Estimates for ideal, clean interfaces

## Ni₂Si(001) on K₃Bi(0001)
estimated r2SCAN+rVV10 results
remark: this method failed a lab check: work of separation
ideal work of separation (W_sep): 0.99 J m⁻²

## K(100) on RuSi(100)
estimated r2SCAN+rVV10 results
remark: this method failed a lab check: work of separation
ideal work of separation (W_sep): 1.22 J m⁻²

## MnAl(001) on Zr₅Si₃(10-10)
estimated r2SCAN+rVV10 results
ideal work of separation (W_sep): 3.83 J m⁻²

## Ca(111) on FeAs₂(010)
estimated r2SCAN+rVV10 results
remark: this method failed a lab check: work of separation
ideal work of separation (W_sep): 1.98 J m⁻²

## Zr(0001)/HfN(001) stack
estimated r2SCAN+rVV10 results
remark: this method has passed no lab check, and failed one on pairs that react
separation work: 3.38 J m⁻²

## Ag(100) on MgH₂(110)
estimated r2SCAN+rVV10 results
remark: this method failed a lab check: work of separation
ideal work of separation (W_sep): 0.98 J m⁻²

## Rh(111) on Mn₂Au(001)
estimated r2SCAN+rVV10 results
ideal work of separation (W_sep): 4.36 J m⁻²

## Pd₄S(001) on Ni(100)
estimated r2SCAN+rVV10 results
ideal work of separation (W_sep): 3.65 J m⁻²